Machine-learning estimates (not calculations).

We ran ML-r²SCAN on Zr2PdPtGa4 (Amm2) and found that its interband ε2 (0.75 eV) is 28.
We ran ML-r²SCAN on Co1 Hf6 N4 (Cmcm, #63) and found that its interband ε2 (0.75 eV) is 48.
We ran ML-r²SCAN on Cr2 Hf4 Mn3 Zr6 (P-3m1, #164) and found that its interband ε2 (0.75 eV) is 53.
We ran ML-r²SCAN on Ag1 Au3 B1 Fe3 Ge1 Sn3 (P-6, #174) and found that its interband ε2 (0.75 eV) is 61.